Machine-learning estimates, not calculations

4H-SiC, complex of a beryllium atom occupying a silicon site and a nitrogen interstitial by ML-estimated HSE06 => binding energy, neutral complex from neutral partners 3.46 eV